Estimated by a model fitted to DFT

formula, system, method, migration barrier [eV]
β-Si3N4, Pd(i) in the +1 charge state, estimated r2SCAN, 0.26